# Neural-network predictions for real and hypothetical materials (not simulated directly)

At the ML-r²SCAN+rVV10 level, Ga5InS29 (#156) shows a predicted band gap of 1.75 eV.

According to ML-DFT (r2SCAN), Hf4ON (#14) has a predicted band gap of 0.00 eV.